Please note that all values here are machine-learned estimates of the indicated method's results, not actual calculations or measurements. Some random noise has been added.

The short answer is that the ML-estimated HSE06 pairing energy (neutral defects, positive if bound) for Ag on Ge's site next to interstitial Ni in diamond-cubic Ge (Fd-3m) is 1.3 eV.
The binding energy (positive if they attract) (between neutral defects) for H on Ge's site next to interstitial Pt in diamond-cubic Ge (Fd-3m), according to ML-estimated HSE06, is about 3.6 eV.
For reference, the ML-estimated HSE06 E_bind (neutral defects, energy cost of separating the pair) for H on Ge's site next to Ni on Ge's site in diamond-cubic Ge (Fd-3m) is 0.63 eV.
The table lists the ML-estimated HSE06 binding energy of the added interstitial for the complex formed when interstitial F joins a cluster of two Te substituted next to a vacancy in Ge (remark: all defects neutral) as 1.8 eV.
Checked the ML-estimated HSE06 binding energy (positive if they attract) (between neutral defects) for Ge on Si's site next to Hf on Si's site in diamond cubic Si (Fd-3m) and got about 0.14 eV.
The table lists the ML-estimated HSE06 E_bind (neutral defects, energy released on pairing) for O_Ge-Pd_i in zinc-blende Si0.5Ge0.5 (ordered alloy structure) as about 2.11 eV.
For the incremental interstitial binding energy for the complex formed when Co at an interstitial site joins the vacancy-dopant cluster AsV in germanium (Ge) (remark: all defects neutral), the ML-estimated HSE06 value is 3.48 eV.
